Neural-network predictions for possibly hypothetical materials

[ML-r2SCAN+rVV10 with HSE06 band edges] trigonal Ti3O(0001) on a tetragonal Sr3Ti2O7(001) substrate (remark: this method failed a lab check): n-SBH = -0.07 eV